formula, space group, case, functional, remark, result
amorphous InGeSe (atomic ratio In:Ge:Se = 30:29:41), -, -, ML-r2SCAN with HSE06's shift, a learned potential made the glass; this method failed a lab check, predicted Tauc-plot optical bandgap 0.5 eV
F-43m CuI(110) on Pnma LaYO3(110), -, -, ML-r2SCAN+rVV10, this method failed a lab check, interfacial work of separation 0.8 J/m²
BaMg2(TaO4)2, No. 148, -, ML-DFT-r2SCAN, -, static dielectric constant κ 11
GaTiAsO6, No. 7, "Ga_As center, in the growth limit that most favours this defect", ML-r2SCAN with HSE06 band edges, further charges may be stable, E_form (EF at midgap) 1.6 eV
Ga4Sb2Pd15, Pnc2, -, ML-DFT-r2SCAN, -, plasma frequency 3.0 eV
Fm-3m LaS(100) on P42/mnm TiO2(100), -, -, ML-r2SCAN+rVV10 with HSE06 band edges, this method failed a lab check, n-type barrier height 0.5 eV
La6SnSe5, No. 164, -, ML-r2SCAN+D4, -, modulus of rigidity (G) 35 GPa
Y14W5O36, No. 5, "V_Y center, in the growth limit that most favours this defect", ML-r2SCAN with HSE06 band edges, further charges may be stable, E_form (EF at midgap) 3.4 eV
HfTaMoPb, C2/m, (33-1) surface, ML-DFT-r2SCAN, -, work function φ 4.1 eV
Ti2Ga on ZnSe(110), -, -, ML-r2SCAN with HSE06 band edges, this method failed a lab check, n-type barrier height 0.6 eV
film of ErGa3 on β-Ga2O3(100), -, -, ML-r2SCAN with HSE06 band edges, this method failed a lab check; 4f levels left out, n-type barrier height 0.0 eV
MgZn3Te4, No. 215, "Gd_Zn center, in the growth limit that most favours this defect", ML-r2SCAN+rVV10 with HSE06 band edges, further charges may be stable, E_form (EF at midgap) 1.4 eV
InScP2, No. 122, "V_P center, in the growth limit that most favours this defect", ML-r2SCAN with HSE06 band edges, further charges may be stable, E_form (EF at midgap) 2.2 eV
amorphous La50Ti50 oxide, -, -, ML-r2SCAN+rVV10, a learned potential made the glass, mass density 5.3 g/cm3
terbium orthothiophosphate, No. 142, -, ML-DFT-HSE06, 4f levels left out, predicted bandgap energy 3.3 eV
amorphous 85.1ZnO·12.3TiO2·2.6Ta2O5, -, -, ML-DFT-r2SCAN, a learned potential made the glass, DC dielectric constant 15